Estimates, from a fitted model

As for the promethium germanide PmGe2, its ML-estimated Debye characteristic temperature is 225 K.

As for SnPt2Rh intermetallic, its ML-estimated Debye characteristic temperature is 299 K.

As for the manganese bismuth boride MnBi3B, its ML-estimated Debye characteristic temperature is 157 K.

As for the calcium palladium hydride Ca2PdH4, its ML-estimated Debye characteristic temperature is 453 K.

As for the lanthanum rhodium carbide LaRh3C2, its ML-estimated Debye characteristic temperature is 385 K.

As for O1 Zn3, its ML-estimated Debye characteristic temperature is 297 K.

As for the lanthanum nickel antimonide LaNi2Sb2, its ML-estimated Debye characteristic temperature is 264 K.

As for NbMoBe4 intermetallic, its ML-estimated Debye characteristic temperature is 755 K.